* monoclinic Ag2BeGeOS3 in Cm, monoclinic, Be–Ag exchange defect, charge: 0: ML-r2SCAN meta-GGA energy to exchange two nearby atoms 1.37 eV
* K2TlYO4 in P2/m: ML-r2SCAN meta-GGA predicted band gap 1.87 eV
* tetragonal Hf5B3 in I4/mcm, tetragonal, (112) surface: ML-r2SCAN meta-GGA work function 3.29 eV
* cubic Al4Pd3Au in Pm-3m, cubic: ML-r2SCAN meta-GGA predicted band gap 0.00 eV